## MgLa2 in P-3m1
ML-r²SCAN results
interconnect figure of merit ρλ: 18.9 ×10⁻¹⁶ Ω m²

## Zn2RhPt in I4/mmm
ML-r²SCAN results
interconnect figure of merit ρλ: 11.2 ×10⁻¹⁶ Ω m²

## InPtRuHf in I-4m2
ML-r²SCAN results
interconnect figure of merit ρλ: 17.9 ×10⁻¹⁶ Ω m²

## ZnIr2NiZr2 in Ibam
ML-r²SCAN results
interconnect figure of merit ρλ: 24.0 ×10⁻¹⁶ Ω m²

## Bi2Pt7MgP2 in I4/mmm
ML-r²SCAN results
interconnect figure of merit ρλ: 16.1 ×10⁻¹⁶ Ω m²

## Ga7La4Te2Se in I4mm
ML-r²SCAN+rVV10 results
interconnect figure of merit ρλ: 41.5 ×10⁻¹⁶ Ω m²

## Zn3PdSc6 in P2_1/m
ML-r²SCAN results
interconnect figure of merit ρλ: 36.0 ×10⁻¹⁶ Ω m²

## SiVRh in P4/nmm
ML-r²SCAN results
interconnect figure of merit ρλ: 33.3 ×10⁻¹⁶ Ω m²

## LiAs in I4_1/amd
ML-r²SCAN results
interconnect figure of merit ρλ: 21.4 ×10⁻¹⁶ Ω m²

## FeSc3 in Cmcm
ML-r²SCAN results
interconnect figure of merit ρλ: 35.1 ×10⁻¹⁶ Ω m²

## Mg2Pt3Sb in P63/mmc
ML-r²SCAN results
interconnect figure of merit ρλ: 18.4 ×10⁻¹⁶ Ω m²

## Yb3Y2Zn22Au3 in C2
ML-r²SCAN results
interconnect figure of merit ρλ: 18.7 ×10⁻¹⁶ Ω m²

## Mg12YB6 in Cmc2_1
ML-r²SCAN results
interconnect figure of merit ρλ: 22.4 ×10⁻¹⁶ Ω m²

## Ca14Ge28Pt10Au21C in P-4m2
ML-r²SCAN results
interconnect figure of merit ρλ: 19.9 ×10⁻¹⁶ Ω m²

## RhNbPt in Cmcm
ML-r²SCAN results
interconnect figure of merit ρλ: 11.8 ×10⁻¹⁶ Ω m²

## In2Mn6B in P-62m
ML-r²SCAN results
interconnect figure of merit ρλ: 19.1 ×10⁻¹⁶ Ω m²

## Sc5S8 in I-4
ML-r²SCAN+rVV10 results
interconnect figure of merit ρλ: 45.4 ×10⁻¹⁶ Ω m²

## Ce3Si2Ni3Ge3Rh2 in I4_1/a
ML-r²SCAN results
interconnect figure of merit ρλ: 22.6 ×10⁻¹⁶ Ω m²

## Mo4Bi3Co2Fe12Ta3 in P-31c
ML-r²SCAN results
interconnect figure of merit ρλ: 25.5 ×10⁻¹⁶ Ω m²

## La8Ge3Se5 in R-3m
ML-r²SCAN+rVV10 results
interconnect figure of merit ρλ: 31.4 ×10⁻¹⁶ Ω m²

## HfRuPdLa in P63mc
ML-r²SCAN results
interconnect figure of merit ρλ: 16.1 ×10⁻¹⁶ Ω m²

## Ag2GaSn in P21/m
ML-r²SCAN results
interconnect figure of merit ρλ: 12.2 ×10⁻¹⁶ Ω m²

## Mo2V6Ta in C2/m
ML-r²SCAN results
interconnect figure of merit ρλ: 7.6 ×10⁻¹⁶ Ω m²

## Al9Fe3Y in C2/m
ML-r²SCAN results
interconnect figure of merit ρλ: 20.3 ×10⁻¹⁶ Ω m²